Compound	Symmetry	Functional	Result
MgTa2O5	Cmc21	ML-PBEsol+U	high-frequency dielectric constant 6.5
RbRa3Se2O6	P-1, no. 2	ML-DFT (r2SCAN)	high-frequency dielectric constant 3.5
C16H6O8Zn2	C2/c	ML-DFT (r2SCAN)	clamped-ion permittivity ε∞ computed with the r2SCAN functional 3.0
CsGeI3	P-62m, no. 189	ML-hybrid DFT (HSE06)	high-frequency dielectric constant 5.9
BaMn2CrIn3F14	P3m1	ML-hybrid DFT (HSE06)	high-frequency dielectric constant 2.8
Sr4Nb2O9	Immm	ML-DFT (r2SCAN)	high-frequency dielectric constant 4.0
Sr4IrO6	R-3c, no. 167	ML-DFT (r2SCAN)	high-frequency dielectric constant 5.1
ordered K0.25Rb0.25Li0.5F	P321, no. 150	ML-HSE06, on the structure from r2SCAN	electronic contribution to the relative permittivity at the HSE06 level 1.9